Estimates, from a fitted model

ML-estimated band gap [electron volts]
Ba$_{4}$NbGaO$_{8}$ = 3.8
Gd0.65Sc1.35Se3 = 1.1
CP$_{3}$I$_{4}$Cl$_{7}$ = 2.8
Ba4Sb3ClO8 = 3.2
RbAlW$_{2}$O$_{8}$ = 4.8
Li$_{0.5}$SiPb$_{1.75}$S$_{3.95}$O$_{0.05}$ = 2.2
CuBr$_{2}$O$_{6}$ = 2.8
AgBi$_{2}$Te$_{3}$Br = 0.43
Zr(SnO$_{2}$)$_{2}$ = 2.3
Ga$_{4}$GeS$_{7}$ = 3.2
KGd$_{2}$TaO$_{6}$ = 4.8
Cs$_{2}$GeTeO$_{6}$ = 4.2
LaB$_{3}$O$_{5.5}$Se$_{0.5}$ = 4.5
BaLi$_{2}$SnTe$_{4}$ = 1.1
Nd$_{0.9}$Gd$_{0.1}$InO$_{3}$ = 4.2
GeNF = 4.2
In$_{8}$Se$_{0.5}$Te$_{14.5}$ = 1.0
C$_{3}$RuO$_{3}$ = 3.1
Ca$_{3}$Cd$_{2}$(ClSe$_{2}$)$_{2}$ = 2.9
Sb$_{1.96}$Bi$_{0.04}$Te$_{3}$ = 0.23
Ga$_{0.95}$Cu$_{0.05}$Se = 1.9
Li2Ga0.85In0.15AlSe4 = 3.3
HgHfSe$_{2.97}$S$_{0.03}$ = 1.1
P-31c KScP2Te6 = 1.1
Mn(CN)$_{2}$ = 4.4
KIn(ClO$_{3}$)$_{4}$ = 6.2
B2SeI2O11 = 4.2
CsSbAs2Te6 = 0.60
YNbBi2O7 = 3.0
Na$_{2.95}$K$_{0.05}$MoClO$_{4}$ = 4.7
Fm-3m Cs1.96Cu0.04TeBr4I2 = 1.7
Ba$_{2}$Cu$_{2}$Ti$_{0.06}$Hf$_{0.94}$Se$_{5}$ = 1.2